Se-Al-Te glass (6 at.% Al and 6 at.% Te, balance Se) by ML-r2SCAN meta-GGA (remark: a learned potential made the glass) -> ε(0) 9.8